{"compound": "HfZnNiPd", "space_group": "Fm-3m, no. 225", "system": "(3 3 1) slab", "method": "ML-r²SCAN", "surface energy [J/m²]": 1.8}
{"compound": "TiRuGa", "space_group": "I4mm, no. 107", "method": "ML-r²SCAN", "formation energy [eV per atom]": -0.6}